# Predictions of a model fitted to DFT for real and hypothetical materials

an ML model of a learned potential run on amorphous Sr45Al36Si12Ti7 oxide finished: density = 3.6 g/cm³